Within ML-r2SCAN meta-GGA, CaHf(BO₃)₂ (R3̄, #148) is found to have an ε∞ (r2SCAN) of 3.2.